Surrogate-model predictions

Calculations on ScF3(110) on a Rb2TeCl6(110) substrate with ML-r²SCAN+rVV10 yield a work of separation of 0.3 J/m².
Calculations on Mo3Al2C(100) on a P(010) substrate with ML-r²SCAN+rVV10 (remark: this method failed a lab check: work of separation) yield a work of separation of 1.7 J/m².
Calculations on BaS(100) on a Te2SO7(010) substrate with ML-r²SCAN+rVV10 yield a work of separation of 0.2 J/m².
With ML-r²SCAN+rVV10, we obtain for Pm-3m RuAl(100) on I4/mmm Ba2ZrS4(001) (remark: this method failed a lab check: work of separation) a work of separation of 1.9 J/m².
With ML-r²SCAN+rVV10, we obtain for IrGe4(10-10) on a TaS2(0001) substrate a work of separation of 1.1 J/m².
With ML-r²SCAN+rVV10, we obtain for LaPt2(111) on a HfW2(111) substrate a work of separation of 4.8 J/m².
With ML-r²SCAN+rVV10, we obtain for HfGe2(010) on a BaMoO4(112) substrate (remark: this method failed a lab check: work of separation) a work of separation of 1.1 J/m².
With ML-r²SCAN+rVV10, we obtain for Gd2BiO2(001) on a ZnGa2Te4(100) substrate (remark: this method failed a lab check: work of separation) a work of separation of 1.6 J/m².
With ML-r²SCAN+rVV10, we obtain for P213 PdGa(110) on R-3m SrCN2(01-12) (remark: this method failed a lab check: work of separation) a work of separation of 0.8 J/m².
With ML-r²SCAN+rVV10, we obtain for LaSn3(100) on a V2B3(010) substrate a work of separation of 3.3 J/m².
With ML-r²SCAN+rVV10, we obtain for ZrGe(010) on a Ba2ZnSb2(010) substrate (remark: this method failed a lab check: work of separation) a work of separation of 0.9 J/m².
Calculations on I4/mmm TaNi2(001) on Fm-3m Ir(100) with ML-r²SCAN+rVV10 yield a work of separation of 5.4 J/m².